{"formula": "Ca3V5Bi5O23", "sg": "Fmm2", "xc": "ML-r²SCAN", "ε∞ (r2SCAN)": 4.73}
{"formula": "Ca5Ge6O28SiSn3Te", "sg": "#6", "xc": "ML-r²SCAN", "ε∞ (r2SCAN)": 3.64}
{"formula": "Ba4C3Ca2N8O12Ru6", "sg": "#2", "xc": "ML-PBE0", "electronic part of the relative permittivity (εel)": 4.56}
{"formula": "O13Te5Y2", "sg": "#2", "xc": "ML-HSE", "electronic part of the relative permittivity (εel)": 4.08}
{"formula": "As2BrLa5O10", "sg": "#12", "xc": "ML-HSE", "electronic part of the relative permittivity (εel)": 3.99}
{"formula": "AsCs3Se4", "sg": "#62", "xc": "ML-HSE", "electronic part of the relative permittivity (εel)": 3.90}
{"formula": "As2Fe2O8Pb", "sg": "#148", "xc": "ML-HSE", "electronic part of the relative permittivity (εel)": 4.07}
{"formula": "Al2BBa15P15", "sg": "#44", "xc": "ML-r²SCAN", "ε∞ (r2SCAN)": 7.94}
{"formula": "barium niobium aluminum oxide (Ba2NbAlO6)", "sg": "#225", "xc": "ML-r2SCANh", "electronic part of the relative permittivity (εel)": 4.37}
{"formula": "BaIrO4", "sg": "C2/c", "xc": "ML-HSE", "electronic part of the relative permittivity (εel)": 4.91}
{"formula": "HfKMgN3S", "sg": "#12", "xc": "ML-r²SCAN", "ε∞ (r2SCAN)": 4.58}
{"formula": "barium samarium copper sulfide (BaSmCuS3)", "sg": "#63", "xc": "ML-HSE", "electronic part of the relative permittivity (εel)": 5.65}
{"formula": "sodium lanthanum indium chloride (Na6LaIn3Cl18)", "sg": "#6", "xc": "ML-r2SCAN and r2SCAN+rVV10", "electronic part of the relative permittivity (εel)": 2.78}
{"formula": "Ac4La3O16Rb8Y", "sg": "#62", "xc": "ML-r²SCAN", "ε∞ (r2SCAN)": 3.45}
{"formula": "CsO8S2V", "sg": "#12", "xc": "ML-HSE", "electronic part of the relative permittivity (εel)": 2.59}
{"formula": "strontium tungsten oxide (SrWO4)", "sg": "#88", "xc": "ML-r2SCAN+U", "electronic part of the relative permittivity (εel)": 3.35}
{"formula": "Bi2OSe2", "sg": "#12", "xc": "ML-HSE", "electronic part of the relative permittivity (εel)": 9.7}
{"formula": "MgO8Si2V3", "sg": "#15", "xc": "ML-HSE", "electronic part of the relative permittivity (εel)": 3.63}
{"formula": "strontium chloride (SrCl2)", "sg": "#189", "xc": "ML-r2SCAN and r2SCAN+rVV10", "electronic part of the relative permittivity (εel)": 3.07}
{"formula": "Ca2GaBiCS19", "sg": "R-3", "xc": "ML-HSE", "electronic part of the relative permittivity (εel)": 5.14}
{"formula": "thallium erbium sulfide (TlErS2)", "sg": "#166", "xc": "ML-r2SCAN and r2SCAN+rVV10", "electronic part of the relative permittivity (εel)": 6.69}
{"formula": "strontium oxide (SrO2)", "sg": "#5", "xc": "ML-r²SCAN", "ε∞ (r2SCAN)": 3.01}
{"formula": "Lu2O2Se", "sg": "#164", "xc": "ML-HSE", "electronic part of the relative permittivity (εel)": 5.05}
{"formula": "KNpCl6", "sg": "C2/c", "xc": "ML-r²SCAN", "electronic part of the relative permittivity (εel)": 3.23}
{"formula": "zinc rhodium oxide (ZnRh2O4)", "sg": "#227", "xc": "ML-HSE", "electronic part of the relative permittivity (εel)": 5.75}
{"formula": "As2CaHfO8", "sg": "#12", "xc": "ML-r²SCAN", "electronic part of the relative permittivity (εel)": 3.17}
{"formula": "Cs3HTe", "sg": "#221", "xc": "ML-r²SCAN", "electronic part of the relative permittivity (εel)": 3.77}
{"formula": "In2O16P4Sr3", "sg": "#14", "xc": "ML-r²SCAN", "electronic part of the relative permittivity (εel)": 2.82}
{"formula": "potassium iron chloride (KFeCl4)", "sg": "#67", "xc": "ML-HSE", "electronic part of the relative permittivity (εel)": 2.77}
{"formula": "Al5B6Bi3MgO22", "sg": "#74", "xc": "ML-r²SCAN", "electronic part of the relative permittivity (εel)": 3.77}
{"formula": "SrAg2O2", "sg": "I41/amd", "xc": "ML-r²SCAN", "ε∞ (r2SCAN)": 5.49}
{"formula": "Al2MgS4", "sg": "Pnma", "xc": "ML-r²SCAN", "ε∞ (r2SCAN)": 4.97}